1. Rb3Np2V2O15 [P312]: ML-r2SCAN shifted to the HSE06 gap refractive index at 589 nm for light polarized along c 1.88
2. GaInBrCl [R3m]: ML-r2SCAN+rVV10 shifted to the HSE06 gap refractive index at 589 nm for light polarized along c 2.74
3. Br₅MnTl₃ [I4/mcm]: ML-r2SCAN+rVV10 shifted to the HSE06 gap refractive index at 589 nm for light polarized along c 2.26
4. Co₂Mg₂O₇ [I4₁/amd]: ML-r2SCAN+U shifted to the HSE06 gap refractive index at 589 nm for light polarized along c 3.25
5. ScSnF5 [Immm]: ML-r2SCAN shifted to the HSE06 gap refractive index at 589 nm for light polarized along c 1.64
6. Cs3TlGe2TeCl8 [P1]: ML-r2SCAN+rVV10 shifted to the HSE06 gap refractive index at 589 nm for light polarized along c 2.27
7. Li2SrCe2O7 [I4/mmm]: ML-r2SCAN shifted to the HSE06 gap refractive index at 589 nm for light polarized along c 2.21
8. CoGaSSb₂Se₅ [I4₁/a]: ML-r2SCAN shifted to the HSE06 gap + spin-orbit coupling refractive index at 589 nm for light polarized along c 4.11
9. AgCl₄NaSr [Imma]: ML-r2SCAN+rVV10 shifted to the HSE06 gap refractive index at 589 nm for light polarized along c 1.71
10. Fr₂O (francium oxide) [R3̄m]: ML-r2SCAN+rVV10 shifted to the HSE06 gap refractive index at 589 nm for light polarized along c 2.18
11. Nb₃O₁₀P [R3̄]: ML-r2SCAN shifted to the HSE06 gap refractive index at 589 nm for light polarized along c 2.20
12. NpSnCl6 [R-3]: ML-r2SCAN+rVV10 shifted to the HSE06 gap refractive index at 589 nm for light polarized along c 2.16